According to ML-r2SCAN+U, Fe₄Sr₃Ba₃Te₂O₁₈ (space group P1̄, no. 2) (at 300 K) has an isotopically pure lattice thermal conductivity of 1.9 W/m·K.
At the ML-DFT (r2SCAN) level, V₃IrSc₂ (space group Pmm2, no. 25) shows an unscreened plasma frequency of 2.2 eV.
According to ML-DFT (r2SCAN), In₂Mg₂Sr (space group P4/nmm, no. 129) has a ΔE_f of -0.4 eV atom⁻¹.
At the ML-DFT (r2SCAN) level, Nb₃Ga₂ on AlGaAs₂(001) shows an interface energy per unit area of 1.0 J m⁻².
According to ML-DFT (r2SCAN), Mg and In on each other's sites in In₂Au₉Mg (space group P4/mmm, no. 123) (charge: 0) has an antisite pair formation energy (nearby sites) of -0.1 eV.
According to ML-r2SCAN+rVV10, the molybdenum disilicide-structured WSi₂(101)/RuAl(110) interface (remark: this method failed a lab check) has an interfacial cleavage energy of 4.1 J m⁻².
At the ML-DFT (r2SCAN) level, a (001)-oriented TaZr₂N₃ surface (space group I4/mmm, no. 139) shows a workfunction of 2.2 eV.
At the ML-hybrid DFT (HSE06) level, Co₃Se₄P₆O₂₄ (space group P1̄, no. 2) shows an ε_inf of 3.0.
At the ML-DFT (r2SCAN) level, a (011̄)-oriented Mg₄Y₂C₃Se surface (space group P1̄, no. 2) shows a r²SCAN ΔE_ads(O) of -2.1 eV.
According to ML-DFT (r2SCAN), the Tc impurity in Al at T = 850 K has a GB segregation free energy of -0.3 eV.
At the ML-DFT (r2SCAN) level, Al₂SrTe₄ (space group Cccm, no. 66) shows a bulk elastic modulus of 25 GPa.
At the ML-DFT (r2SCAN) level, OsCsH₂F₈ (space group P1̄, no. 2) shows an effective mass (holes) of 34 m0.